Estimated by a model fitted to DFT

[ML-r2SCAN+rVV10] cubic LaMg(110) deposited on orthorhombic Ni2Ge(101): work of separation W_sep = 2.76 J/m^2
[ML-r2SCAN+rVV10] hexagonal ZrB2(0001) deposited on cubic Li2O(111) (remark: this method failed a lab check: work of separation): work of separation W_sep = 1.39 J/m^2
[ML-r2SCAN+rVV10] Pm-3m BaMoO3(100) on Pm-3m ScPt(110): work of separation W_sep = 2.12 J/m^2
[ML-r2SCAN+rVV10] cubic Pd(111) deposited on tetragonal PtS(101) (remark: this method failed a lab check: work of separation): work of separation W_sep = 2.34 J/m^2
[ML-r2SCAN+rVV10] orthorhombic TaB(111) deposited on rhombohedral Ni3Se2(10-11): work of separation W_sep = 2.55 J/m^2
[ML-r2SCAN+rVV10] cubic TbMg(111) deposited on tetragonal V5Si3(110): work of separation W_sep = 2.93 J/m^2
[ML-r2SCAN+rVV10] cubic ZrC(100) deposited on tetragonal Zr3GeO8(001) (remark: this method failed a lab check: work of separation): work of separation W_sep = 1.52 J/m^2
[ML-r2SCAN+rVV10] I41md NbAs(001) on I-43d Cu15Si4(100): work of separation W_sep = 4.01 J/m^2
[ML-r2SCAN+rVV10] monoclinic HfTe3(001) deposited on orthorhombic Bi2Al4O9(010) (remark: this method failed a lab check: work of separation): work of separation W_sep = 0.21 J/m^2
[ML-r2SCAN+rVV10] Immm Ti3B4(001) on Fm-3m TaC(100): work of separation W_sep = 4.85 J/m^2
[ML-r2SCAN+rVV10] P42/mnm SnO2(110) on Pnma BaH2(001): work of separation W_sep = 1.53 J/m^2
[ML-r2SCAN+rVV10] cubic VN(100) deposited on monoclinic Co2Al9(001): work of separation W_sep = 2.14 J/m^2
[ML-r2SCAN+rVV10] hexagonal Mg(10-10) deposited on cubic LaMg2(100): work of separation W_sep = 1.5 J/m^2
[ML-r2SCAN+rVV10] monoclinic BiS2(10-1) deposited on orthorhombic Au2O3(100): work of separation W_sep = 1.9 J/m^2
[ML-r2SCAN+rVV10] orthorhombic PtGe(001) deposited on monoclinic Hf2Te(001): work of separation W_sep = 1.56 J/m^2
[ML-r2SCAN+rVV10] cubic LaPb3(100) deposited on cubic Cu(110): work of separation W_sep = 2.33 J/m^2